Machine-learning estimates, not calculations

{"compound": "BN", "space_group": "P63/mmc", "system": "+1 state of I_i, hexagonal", "method": "ML-r2SCAN", "rate-limiting migration barrier [eV]": 0.19}
{"compound": "TaN", "space_group": "P-6m2", "system": "vacancy-assisted Sn on N sites (with V_N), WC-type", "method": "ML-r2SCAN", "rate-limiting migration barrier [eV]": 5.33}
{"compound": "Si2N2O", "space_group": "Cmc21", "system": "interstitially diffusing Au with charge 0, orthorhombic", "method": "ML-predicted r2SCAN", "hopping barrier for long-range diffusion [eV]": 0.53}
{"compound": "GaAs", "system": "Ba on Ga moving with a neighbouring V_Ga with charge -4, zinc-blende", "method": "ML-estimated r2SCAN", "migration barrier [eV]": 2.46}
{"compound": "garnet Y3Al5O12", "system": "mobile interstitial Zr, q = +4", "method": "ML-r2SCAN", "activation energy for migration [eV]": 1.63}
{"compound": "ZnS", "system": "interstitially diffusing Li [+1], zinc-blende", "method": "ML-estimated HSE06", "kinetic barrier to long-range diffusion [eV]": 0.57}
{"compound": "Si", "space_group": "Fd-3m", "system": "Ni_Si–V_Si complex with charge +1, diamond-cubic", "method": "ML-predicted r2SCAN", "activation energy for migration [eV]": 1.13}
{"compound": "zinc-blende AlAs", "system": "Se on interstitial sites with charge +1", "method": "ML-estimated r2SCAN", "long-range migration barrier [eV]": 1.24}